film of CaY on SiO$_2$ | ML-r2SCAN meta-GGA (remark: a learned potential made the glass) | ideal work of separation with unrelaxed surfaces 3.33 J m-2